Output of a DFT surrogate for known or invented materials (not simulated directly).

ML-r²SCAN run on Ga2O3 (space group R-3m), (01-12) surface, from the bulk band edges finished: ionization energy = 7.34 eV
ML-HSE06 run on ordered Zr0.5Hf0.5O2(101) surface (space group I41/amd, no. 141), from the bulk band edges finished: ionization energy = 7.67 eV
ML-r²SCAN run on YTaO4 (space group C2/c), (11-1) surface, from the bulk band edges finished: ionization energy = 5.77 eV
ML-HSE06 run on lanthanum oxyselenide(001) surface (space group I4/mmm, no. 139), from the bulk band edges finished: ionization energy = 6.61 eV
ML-HSE06 run on CuP2O6 (space group Pmna), (001) surface, from the bulk band edges finished: ionization energy = 9.85 eV
ML-HSE06 run on Zr2V2ClO7 (space group C2/c), (010) surface, from the bulk band edges finished: ionization energy = 5.79 eV
ML-HSE06 run on okayamalite (Ca2SiB2O7), (100) slab, from the bulk band edges finished: ionization energy = 7.11 eV
ML-HSE06 run on nickel stannate(10-14) surface (space group R-3, no. 148), from the bulk band edges finished: ionization energy = 8.14 eV
ML-HSE06 run on Mn2SnS4 (space group Cmmm), (110) surface, from the bulk band edges finished: ionization energy = 5.59 eV
ML-HSE06 run on Ho4Hf6PbO19 (space group C2/c), (10-1) surface, from the bulk band edges (remark: 4f levels left out) finished: ionization energy = 6.46 eV
ML-r²SCAN run on AgRuO(PO4) (space group C2/c, no. 15), (111) slab, from the bulk band edges finished: ionization energy = 5.92 eV
ML-r²SCAN run on La3MoN5(112) surface (space group I4/mcm, no. 140), from the bulk band edges finished: ionization energy = 2.08 eV
ML-r2SCAN+rVV10 run on CsSr2Cl5 (space group I4/mcm), (101) surface, from the bulk band edges finished: ionization energy = 7.31 eV
ML-HSE06 run on Ca3FeN3(023) surface (space group Cmcm, no. 63), from the bulk band edges finished: ionization energy = 3.12 eV
ML-r2SCAN+rVV10 run on Ca3AsBr3 (space group Pm-3m), (110) surface, from the bulk band edges finished: ionization energy = 3.40 eV
ML-HSE06 run on Ce2ScRhO6(11-1) surface (space group P21/c, no. 14), from the bulk band edges finished: ionization energy = 4.77 eV